## monolayer PdSe2 on NiSi2(110)
ML-r2SCAN+rVV10 with HSE06 band edges results
remark: this method failed a lab check
electron barrier: 0.96 eV